# Machine-learning estimates for materials that may not exist (not calculations)

Q: What does ML-r2SCAN+rVV10 and r2SCAN give for Ba(HSeO3)2 (P-1, #2)?
A: The frequency of the strongest IR mode is 3062 1/cm.

Task: estimate the ML-r2SCAN+U and HSE06 result for NaMo2O2(P2O7)2 (P21/c, #14).
Answer: frequency of the strongest IR mode 969 1/cm